Machine-learning estimates, not calculations

InGaZnO4 [P2/m], B on Zn's site next to Zn on Ga's site, an ordered alloy by ML-estimated HSE06 hybrid DFT (remark: shallow levels aren't counted) → (0/+) thermodynamic transition level above the valence band edge 0.42 eV
alpha-Al2O3 [R-3c], Cl on O's site next to Sn on Al's site by surrogate HSE06 hybrid DFT (remark: shallow levels aren't counted) → (0/2+) thermodynamic transition level above the valence band edge 5.12 eV
4H-carborundum [P63mc, no. 186], Cl–Pt defect pair (Cl_C–Pt_C) by ML-estimated HSE06 hybrid DFT (remark: shallow levels aren't counted) → (0/+) thermodynamic transition level above the valence band edge 2.33 eV
zinc monosulfide [F-43m, no. 216], Ta interstitial migration, zinc-blende, +5 charge state by estimated r2SCAN meta-GGA → migration barrier 2.16 eV
wurtzite zinc monoxide, I–I defect pair (I_O–I_O) by surrogate HSE06 hybrid DFT → pairing energy (positive if bound) for n-type limit, EF = Ec -0.36 eV
beryllium monoxide [P63mc, no. 186], Ta interstitial migration, wurtzite, +1 charge state by surrogate r2SCAN meta-GGA → migration barrier 1.54 eV
monoclinic gallium sesquioxide, Na–Fe defect pair (Na_Ga–Fe_i) by surrogate HSE06 hybrid DFT (remark: shallow levels aren't counted) → (0/+) thermodynamic transition level above the valence band edge 0.8 eV
hexagonal lanthanum sesquioxide, In–W defect pair (In_La–W_La) by surrogate HSE06 hybrid DFT (remark: shallow levels aren't counted) → (3-/2-) thermodynamic transition level above the valence band edge 4.64 eV
zinc blende gallium monoarsenide, W–vacancy defect pair (W_Ga–v_As) by estimated HSE06 hybrid DFT → pairing energy (positive if bound) for W_Ga (q = +1) + v_As (q = 0) -> (W_Ga-v_As) (q = +1) 1.46 eV
yttrium aluminium garnet [Ia-3d, no. 230], Ru interstitial migration, garnet, +3 charge state by ML-r2SCAN meta-GGA → migration barrier 1.31 eV
hafnium(IV) oxide [Pca21, no. 29], Na–Y defect pair (Na_Hf–Y_Hf) by ML-predicted HSE06 hybrid DFT → pairing energy (positive if bound) for neutral defects 0.77 eV
gallium mononitride [P63mc, no. 186], Ru interstitial migration, wurtzite, neutral by ML-estimated HSE06 hybrid DFT → migration barrier 1.34 eV
monoclinic zirconium(IV) oxide [P21/c, no. 14], As–Nb defect pair (As_O–Nb_Zr) by surrogate HSE06 hybrid DFT (remark: shallow levels aren't counted) → (6+/8+) thermodynamic transition level above the valence band edge 0.76 eV
diamond-cubic germanium [Fd-3m, no. 227], Cr–Li defect pair (Cr_i–Li_i) by estimated HSE06 hybrid DFT → pairing energy (positive if bound) for Cr_i (q = 0) + Li_i (q = +1) -> (Cr_i-Li_i) (q = +1) 0.41 eV
2H-tungsten(IV) sulfide [P63/mmc, no. 194], C–P defect pair (C_S–P_S) by estimated HSE06 hybrid DFT (remark: shallow levels aren't counted) → (2-/-) thermodynamic transition level above the valence band edge 1.26 eV
CaF2 [Fm-3m], B on Ca's site next to interstitial Ni by estimated HSE06 hybrid DFT (remark: shallow levels aren't counted) → (3-/2-) thermodynamic transition level above the valence band edge 9.15 eV
titanium(IV) oxide [P42/mnm, no. 136], vacancy-mediated Zn diffusion on the Ti sublattice, rutile, -6 charge state by estimated r2SCAN meta-GGA → migration barrier 1.59 eV
cuprite (red copper oxide), Mo–Na defect pair (Mo_Cu–Na_Cu) by surrogate HSE06 hybrid DFT → pairing energy (positive if bound) for p-type limit, EF = Ev 0.16 eV
rhombohedral lanthanum aluminium oxide, C–Mn defect pair (C_O–Mn_La) by ML-HSE06 hybrid DFT (remark: shallow levels aren't counted) → (2+/3+) thermodynamic transition level above the valence band edge 2.55 eV
SnO [P4/nmm], N migration by the interstitial mechanism, tetragonal, charge +1 by surrogate r2SCAN meta-GGA → migration barrier 1.27 eV
lithium metatantalate [R3c, no. 161], Sb interstitial migration, rhombohedral, +5 charge state by ML-estimated r2SCAN meta-GGA → migration barrier 3.56 eV
diamond cubic elemental silicon [Fd-3m, no. 227], Ag–Al defect pair (Ag_Si–Al_Si) by estimated HSE06 hybrid DFT → pairing energy (positive if bound) for Ag_Si (q = 0) + Al_Si (q = -1) -> (Ag_Si-Al_Si) (q = -1) 0.75 eV
HfSiO4 [I41/amd], Si on Hf's site next to interstitial C by ML-HSE06 hybrid DFT → pairing energy (positive if bound) for EF = Ev + Eg/2 2.79 eV
tetragonal strontium titanium trioxide [I4/mcm, no. 140], Sr–W defect pair (Sr_Ti–W_Sr) by surrogate HSE06 hybrid DFT → pairing energy (positive if bound) for Sr_Ti (q = -2) + W_Sr (q = +4) -> (Sr_Ti-W_Sr) (q = +2) 0.77 eV